# ML estimates for possibly hypothetical materials

| formula | space group | theory | remark | result |
|---|---|---|---|---|
| Ta3Sb/O-terminated diamond(001) | - | ML-r2SCAN with HSE06 band edges | this method failed a lab check | electron barrier 2.88 eV |
| AuLa2As2O | C2/m, #12 | ML-r2SCAN+U and HSE06 | - | static permittivity 25.4 |